Output of a DFT surrogate (not first-principles results).

The (111) surface of AgBi3 (space group Pm-3m) was studied in ML-r²SCAN, where its WF equals 4.1 eV.

Within ML-r²SCAN, Ir$_{4}$Ni(010) surface (space group Fmmm) is found to have a WF of 5.2 eV.

Within ML-r²SCAN, the (010) surface of La2ScMo (space group Pnma) is found to have a WF of 2.7 eV.

Within ML-r²SCAN+rVV10, ScSbSe$_{2}$(111) surface (space group C2/m) is found to have a WF of 4.7 eV.

BiScIrO$_{6}$(201) surface (space group P4$_{2}$nm) was studied in ML-r²SCAN, where its WF equals 5.8 eV.

Within ML-r²SCAN+rVV10, OsGaSb(101) surface (space group Cmce) is found to have a WF of 4.6 eV.

Within ML-r²SCAN, Fe$_{4}$Co$_{5}$Si(110) surface (space group C2/m) is found to have a WF of 4.5 eV.

Within ML-r²SCAN+rVV10, RhIr$_{5}$(111) surface (space group P4/mmm) is found to have a WF of 5.5 eV.